Note: every value here is a machine-learned estimate of the named method's result; none was calculated or measured. Some random noise has been added.

ML-estimated r2SCAN segregation energy (final minus initial energy as the dopant leaves the semiconductor interior for the best interface site) for the Cu3Se2 (relaxed from COD 9009856)/Si(110) heterointerface hosting the Au interstitial (remark: an idealized interface): -2.5 eV.
The ML-estimated r2SCAN result for the minimum segregation energy (interface minus semiconductor interior, at the most favourable site) of the amorphous HfO1.22N0.52/SiGe(001) interface with Al occupying one Si site (remark: an idealized interface; a learned potential made the glass) is -0.9 eV.
For a system consisting of Pb on Si(001) with a substitutional In atom at the interface (remark: an idealized interface), the ML-estimated r2SCAN segregation energy per dopant atom is -1.33 eV.
As for an interstitial Ta atom at the interface between Nb (bcc) and Si(001) (remark: an idealized interface), the dopant segregation energy (best interface site relative to the semiconductor interior, negative if the interface is preferred) with ML-estimated r2SCAN comes out at about -2.1 eV.
The ML-estimated r2SCAN number for the interfacial segregation energy (energy at the preferred interface site, taking the semiconductor interior as zero) of the N interstitial at the Ir2Si/SiGe(001) interface (remark: an idealized interface) is about -1.88 eV.
